Formula, Symmetry, Functional, ρ(300 K) [uOhm cm]
AuBaGe, P2₁3, ML-PBEsol + spin-orbit coupling, 128
AlPt₄Cu₃, I4/mmm, ML-GGA-PBEsol, 6
In₉Si₄Au₃, P2₁/m, ML-r2SCAN meta-GGA, 48
WFeGe, Amm2, ML-GGA-PBEsol, 115